Estimated by a model fitted to DFT

beta-Si$_3$N$_4$, In$_{\mathrm{Si}}$–N$_{\mathrm{i}}$ pair by ML-HSE06 → association energy ((In$_{\mathrm{Si}}$–N$_{\mathrm{i}}$)$^{×}$ formed from In$_{\mathrm{Si}}$′ + N$_{\mathrm{i}}^{•}$, isolated defects minus complex) 0.91 eV
wurtzite GaN, Y$_{\mathrm{Ga}}$–Zn$_{\mathrm{Ga}}$ pair by estimated HSE06 → association energy ((Y$_{\mathrm{Ga}}$–Zn$_{\mathrm{Ga}}$)′ formed from Y$_{\mathrm{Ga}}^{×}$ + Zn$_{\mathrm{Ga}}$′, isolated defects minus complex) 0.05 eV
β-Ga2O3 (C2/m), Ge on Ga's site next to interstitial Ga by ML-predicted HSE06 → association energy (neutral pair from neutral constituents, isolated defects minus complex) 0.22 eV
zinc-blende GaAs, As$_{\mathrm{Ga}}$–Ni$_{\mathrm{Ga}}$ pair by ML-estimated HSE06 → association energy (p-type limit, E$_F$ = E$_v$, isolated defects minus complex) 0.32 eV
wurtzite ZnO (P6$_3$mc), C$_{\mathrm{O}}$–Sn$_{\mathrm{Zn}}$ pair by surrogate HSE06 → association energy ((C$_{\mathrm{O}}$–Sn$_{\mathrm{Zn}}$)$^{••}$ formed from C$_{\mathrm{O}}^{×}$ + Sn$_{\mathrm{Zn}}^{••}$, isolated defects minus complex) 0.67 eV
tetragonal SrTiO3 (I4/mcm), In on Ti's site next to Zn on Sr's site by ML-HSE06 → association energy (neutral pair from neutral constituents, isolated defects minus complex) 0.23 eV
diamond-cubic Ge (Fd$\bar{3}$m), La$_{\mathrm{Ge}}$–O$_{\mathrm{i}}$ pair by surrogate HSE06 → association energy ((La$_{\mathrm{Ge}}$–O$_{\mathrm{i}}$)$^{•}$ formed from La$_{\mathrm{Ge}}^{•}$ + O$_{\mathrm{i}}^{×}$, isolated defects minus complex) 0.91 eV
monoclinic ordered Hf$_{0.5}$Zr$_{0.5}$O$_2$ (Pc), Mn$_{\mathrm{Hf}}$–N$_{\mathrm{O}}$ pair, ordered alloy structure by surrogate HSE06 → association energy ((Mn$_{\mathrm{Hf}}$–N$_{\mathrm{O}}$)$^{•}$ formed from Mn$_{\mathrm{Hf}}^{×}$ + N$_{\mathrm{O}}^{•}$, isolated defects minus complex) 1.4 eV
rutile TiO$_2$, F$_{\mathrm{O}}$–La$_{\mathrm{Ti}}$ pair by estimated HSE06 → association energy (neutral pair from neutral constituents, isolated defects minus complex) 2.8 eV
2H-MoS2 (P63/mmc), vacancy of S next to interstitial Cr by ML-HSE06 → association energy (E$_F$ = E$_v$ + E$_g$/2, isolated defects minus complex) 2.34 eV
monoclinic ZnGaInO$_4$ (P2/m), Hf$_{\mathrm{In}}$–Co$_{\mathrm{i}}$ pair, ordered alloy structure by ML-estimated HSE06 → association energy ((Hf$_{\mathrm{In}}$–Co$_{\mathrm{i}}$)$^{••••}$ formed from Hf$_{\mathrm{In}}^{•}$ + Co$_{\mathrm{i}}^{•••}$, isolated defects minus complex) -0.92 eV
rutile SnO$_2$, Sb$_{\mathrm{Sn}}$–F$_{\mathrm{i}}$ pair by ML-HSE06 → association energy ((Sb$_{\mathrm{Sn}}$–F$_{\mathrm{i}}$)$^{•}$ formed from Sb$_{\mathrm{Sn}}^{•}$ + F$_{\mathrm{i}}^{×}$, isolated defects minus complex) -0.01 eV
CuAu-type In$_{0.5}$Ga$_{0.5}$As, Al$_{\mathrm{Ga}}$–V$_{\mathrm{Ga}}$ pair, ordered alloy structure by ML-predicted HSE06 → association energy (E$_F$ = E$_v$ + E$_g$/2, isolated defects minus complex) 0.05 eV
low quartz (SiO$_2$), Cu$_{\mathrm{Si}}$–Zr$_{\mathrm{Si}}$ pair by estimated HSE06 → association energy (n-type limit, E$_F$ = E$_c$, isolated defects minus complex) 0.12 eV
alpha-Al2O3 (R-3c), Sn on Al's site next to interstitial Cu by ML-HSE06 → association energy ((Sn$_{\mathrm{Al}}$–Cu$_{\mathrm{i}}$)′′ formed from Sn$_{\mathrm{Al}}$′ + Cu$_{\mathrm{i}}$′, isolated defects minus complex) 0.82 eV
rock-salt MgO, F$_{\mathrm{O}}$–S$_{\mathrm{O}}$ pair by ML-HSE06 → association energy (neutral pair from neutral constituents, isolated defects minus complex) 0.15 eV
alpha-SnO, substitutional F on the O site paired with the vanadium interstitial by ML-estimated HSE06 → association energy (n-type limit, E$_F$ = E$_c$, isolated defects minus complex) -0.09 eV
monoclinic HfO$_2$ (P2$_1$/c), N$_{\mathrm{O}}$–N$_{\mathrm{i}}$ pair by ML-predicted HSE06 → association energy ((N$_{\mathrm{O}}$–N$_{\mathrm{i}}$)′′ formed from N$_{\mathrm{O}}$′ + N$_{\mathrm{i}}$′, isolated defects minus complex) -0.09 eV
cubic BN (F$\bar{4}$3m), Hf$_{\mathrm{B}}$–Ti$_{\mathrm{B}}$ pair by surrogate HSE06 → association energy ((Hf$_{\mathrm{B}}$–Ti$_{\mathrm{B}}$)′ formed from Hf$_{\mathrm{B}}^{×}$ + Ti$_{\mathrm{B}}$′, isolated defects minus complex) 1.75 eV
zinc-blende Si$_{0.5}$Ge$_{0.5}$ (F$\bar{4}$3m), N$_{\mathrm{Si}}$–Sb$_{\mathrm{Si}}$ pair, ordered alloy structure by ML-estimated HSE06 → association energy ((N$_{\mathrm{Si}}$–Sb$_{\mathrm{Si}}$)$^{••}$ formed from N$_{\mathrm{Si}}^{•}$ + Sb$_{\mathrm{Si}}^{•}$, isolated defects minus complex) -0.1 eV
diamond (C), Al$_{\mathrm{C}}$–Sb$_{\mathrm{C}}$ pair by ML-HSE06 → association energy (neutral pair from neutral constituents, isolated defects minus complex) 4.08 eV
monoclinic ZrO2 (P21/c), Hf on Zr's site next to W on Zr's site by estimated HSE06 → association energy ((Hf$_{\mathrm{Zr}}$–W$_{\mathrm{Zr}}$)$^{••}$ formed from Hf$_{\mathrm{Zr}}^{×}$ + W$_{\mathrm{Zr}}^{••}$, isolated defects minus complex) 0.05 eV
wurtzite AlN (P6$_3$mc), Ta$_{\mathrm{Al}}$–Ti$_{\mathrm{Al}}$ pair by ML-predicted HSE06 → association energy ((Ta$_{\mathrm{Al}}$–Ti$_{\mathrm{Al}}$)$^{•}$ formed from Ta$_{\mathrm{Al}}^{•}$ + Ti$_{\mathrm{Al}}^{×}$, isolated defects minus complex) 0.63 eV
rhombohedral LaAlO3 (R-3c), Ge on Al's site next to Ni on Al's site by ML-predicted HSE06 → association energy ((Ge$_{\mathrm{Al}}$–Ni$_{\mathrm{Al}}$)$^{•}$ formed from Ge$_{\mathrm{Al}}^{•}$ + Ni$_{\mathrm{Al}}^{×}$, isolated defects minus complex) 0.06 eV